Surrogate-model predictions

Formula & Method & Remark & Ideal work of separation [J m-2] \\
\hline
HfB$_{12}$(111) (Fm$\bar{3}$m)/YIr$_2$(111) (Fd$\bar{3}$m) junction & ML-r²SCAN+rVV10 & - & 5.61 \\
BiF$_3$(010) (Pnma)/HfO$_2$(11$\bar{1}$) (P2$_1$/c) junction & ML-r²SCAN+rVV10 & - & 1.37 \\
Bi(0001) (R$\bar{3}$m)/PtCoO$_2$(0001) (R$\bar{3}$m) junction & ML-r²SCAN+rVV10 & - & 2.42 \\
Cr(110)/GaN(10$\bar{1}$0) (wurtzite type) & ML-r²SCAN+rVV10 & this method failed its lab check & 2.98 \\
P63/mmc Nd(0001) on Pnma Sr2Ge(001) & ML-r²SCAN+rVV10 & this method failed a lab check: work of separation & 1.11 \\
RhTe(10$\bar{1}$0) (P6$_3$/mmc)/Ca$_3$SnO(100) (Pm$\bar{3}$m) junction & ML-r²SCAN+rVV10 & this method failed a lab check: work of separation & 1.06 \\
Y$_2$C(0001) (R$\bar{3}$m)/W$_2$C(010) (Pbcn) junction & ML-r²SCAN+rVV10 & - & 3.36 \\
CuInSe$_2$(101) (I$\bar{4}$2d)/Al$_5$C$_3$N(0001) (P6$_3$/mmc) junction & ML-r²SCAN+rVV10 & - & 0.62 \\
Pnma Cs2S(100) on I-4 Cu2ZnSnS4(100) & ML-r²SCAN+rVV10 & - & 0.57 \\
ZrPtGe(001) (Pnma)/InGaO$_3$(10$\bar{1}$0) (P6$_3$/mmc) junction & ML-r²SCAN+rVV10 & this method failed a lab check: work of separation & 1.99 \\
CuAl(10$\bar{1}$) (C2/m)/Al(111) (Fm$\bar{3}$m) junction & ML-r²SCAN+rVV10 & - & 2.06 \\
Cu$_3$TaSe$_4$(110) (P$\bar{4}$3m)/Si$_3$Ge(112) (P$\bar{4}$m2) [diamond structure (110)] junction & ML-r²SCAN+rVV10 & - & 1.03 \\
HfIr$_3$(100) (Pm$\bar{3}$m)/MoB$_2$(10$\bar{1}$4) (R$\bar{3}$m) junction & ML-r²SCAN+rVV10 & - & 4.67 \\
C2/m TaSb2(20-1) on Pm-3m TmTl(110) & ML-r²SCAN+rVV10 & - & 1.79 \\
Cu(111) (Fm$\bar{3}$m)/LuIr$_2$(111) (Fd$\bar{3}$m) junction & ML-r²SCAN+rVV10 & - & 3.51 \\
CuMnAs(001) (P4/nmm)/Mo$_3$Te$_4$(11$\bar{2}$0) (R$\bar{3}$) junction & ML-r²SCAN+rVV10 & - & 1.53 \\
Ir$_2$P(111) (Fm$\bar{3}$m)/Ga$_2$O$_3$(0001) (R$\bar{3}$c) junction & ML-r²SCAN+rVV10 & this method failed a lab check: work of separation & 1.17 \\
TiIr$_3$(100) (Pm$\bar{3}$m)/Ga$_2$AsP(112) (P$\bar{4}$m2) [zincblende (110)] junction & ML-r²SCAN+rVV10 & this method failed a lab check: work of separation & 3.44 \\
VIr$_3$(100) (Pm$\bar{3}$m)/Ni$_2$In$_3$(0001) (P$\bar{3}$m1) junction & ML-r²SCAN+rVV10 & - & 3.45 \\
Dy(10$\bar{1}$0) (P6$_3$/mmc)/RbErO$_2$(0001) (R$\bar{3}$m) junction & ML-r²SCAN+rVV10 & this method failed a lab check: work of separation & 0.32 \\
ScRh$_3$(100) (Pm$\bar{3}$m)/Pd(110) (Fm$\bar{3}$m) junction & ML-r²SCAN+rVV10 & - & 4.08 \\
Li(110) on Ta-ended Ta2N(0001) (ε-Fe2N structure) & ML-r²SCAN+rVV10 & this method has passed no lab check, and failed one on pairs that react & 2.26 \\
Sc(0001) on MgSiN2(100) (β-NaFeO2 structure) & ML-r²SCAN+rVV10 & this method failed its lab check & 2.81 \\
Fm-3m CaO(100) on P-3m1 SrMg2Bi2(0001) & ML-r²SCAN+rVV10 & - & 0.84 \\